According to ML-r²SCAN+rVV10, ordered Tl2Ge0.5Si0.5Se3 (space group P1) has a formation energy from the elements of -0.47 eV per atom.

According to an ML model of a dielectric-dependent hybrid + SOC, the junction between β-(In0.25Ga0.75)2O3 and β-AlIn0.25Ga0.75O3 grown on β-AlGaO3(010) (remark: this method failed a lab check) has a CBO (β-AlIn0.25Ga0.75O3 relative to β-In0.5Ga1.5O3) of 1.21 eV.